## orthorhombic In$_2$Ca$_4$O$_7$ (space group Cmcm, No. 63)
ML-r²SCAN+rVV10 results
predicted V(dE_g/dV): -4.0 eV